Calculated results with some random noise added

{"formula": "hexagonal La2O3", "case": "Y replacing a La atom", "xc": "approximate HSE06", "remark": "a level of Y_La(-1) may be missing", "0/-1 charge-state transition energy above the VBM [eV]": 4.7}
{"formula": "Si-I", "case": "Sb on Si's site next to interstitial O", "xc": "approximate HSE06", "pair binding energy (Sb_Si(+1) + O_i(0) → Sb_Si–O_i(+1)) [eV]": -0.09}